Learned estimates of DFT results for possibly hypothetical materials.

Compound	Space group	Case	Theory	Remark	Result
Y2MgRhO6	R3	-	ML-r²SCAN	-	static εr 18.1
intermetallic SrMg4Sn3	P4/mmm	-	ML-r²SCAN	-	ΔEf -0.42 eV per atom
Nb3Os contact to Ge(001)	-	-	ML-r2SCAN with HSE06 band edges	this method failed a lab check	Ec − EF at the interface 0.50 eV
amorphous Ga0.36Zn0.32Hf0.18Sn0.14Ox	-	-	ML-r²SCAN	a learned potential made the glass	static relative permittivity εr 14.2
Bi(0001)/orthorhombic perovskite-type LaGaO3(100)	-	-	ML-r2SCAN+rVV10	this method failed a lab check	separation work 0.41 J m-2
Ga4TeH3Se3S6	C2/c	Sb on Ga's site	ML-r2SCAN with HSE06 band edges	further charges may be stable	acceptor level (0/-) above Ev 1.57 eV
copper(II) tantalate	P-1	(011) facet, from the bulk band edges	ML-HSE	-	valence band maximum below the vacuum level 8.68 eV
amorphous Ge–Si–Se (9 at.% Ge, 15 at.% Si and 76 at.% Se)	-	-	ML-r2SCAN+D3	a learned potential made the glass	formation energy -0.21 eV per atom
Zr8C7O2	P-3m1	neutral oxygen vacancy (V_{O}), in the oxygen-rich limit	ML-r²SCAN	-	defect formation energy 5.27 eV
Ti2OF6	P-1	-	ML-r²SCAN	-	effective hole mass 10.5 m0
Ag(111)/orthorhombic perovskite-type CaTiO3(100)	-	-	ML-r2SCAN+rVV10 with HSE06 band edges	-	Ec − EF at the interface 0.29 eV
Ti3Hf2GeO12	P63mc	-	ML-r²SCAN	-	conduction-band effective mass 4.8 m0
intermetallic Hf2RhIr	Cmcm	-	ML-r²SCAN	-	shear modulus μ 63 GPa
cadmium zinc telluride (CdZn3Te4)	P-43m	cadmium-site lithium (Li_{Cd})	ML-HSE	further charges may be stable	acceptor level (0/-) above Ev 0.07 eV
crystalline Ni3Zr/SiO2 gate stack	-	-	ML-r²SCAN	a learned potential made the glass; this method failed a lab check	effective work function 3.90 eV
amorphous Ga–Ge–Se (53 at.% Ga, 36 at.% Ge and 11 at.% Se)	-	-	ML-r2SCAN+D3	a learned potential made the glass	predicted electronic gap not counting tail states 1.51 eV